Machine-learning estimates, not calculations

Q: What does ML-estimated r2SCAN+rVV10 give for TlBiS$_{2}$(10-14)/B$_{6}$As(10-11)?
A: The separation work is 1.4 J/m².

Q: What does ML-estimated r2SCAN+rVV10 give for FePt(100)/Co$_{2}$MnAl(100)?
A: The separation work is 5.22 J/m².